Predictions of a model fitted to DFT for real and hypothetical materials.

compound  symmetry  system  functional  remark  result
GeAs2  Pbam  interstitial carbon atom  an ML model of the study of a defect (r2SCAN+rVV10, against HSE06's band edges)  further charges may be stable  ΔE_f of the defect at midgap under optimal growth conditions for its formation 3.52 eV
BeP2  C2/c  substitutional arsenic on the phosphorus site  an ML model of the study of a defect (r2SCAN, against HSE06's band edges)  further charges may be stable  ΔE_f of the defect at midgap under optimal growth conditions for its formation 0.16 eV
Ba3SiS5  Pnma  substitutional lanthanum on the barium site  an ML model of the study of a defect (r2SCAN+rVV10, against HSE06's band edges, with one trapped carrier's self-interaction removed)  further charges may be stable  ΔE_f of the defect at midgap under optimal growth conditions for its formation -0.07 eV
BaF2  Fm-3m  substitutional selenium on the fluorine site, under the most favorable growth conditions for the defect  ML-r2SCAN with HSE06 band edges  further charges may be stable  formation energy (E_F = E_g/2) 3.25 eV